## amorphous Si89Ca11 oxynitride with 77% N
ML-r2SCAN+rVV10 results
remark: a learned potential made the glass
E-modulus: 190 GPa

## Y5PtZn4 in P-3m1
ML-r²SCAN results
Drude plasma energy ħΩ_p: 3.49 eV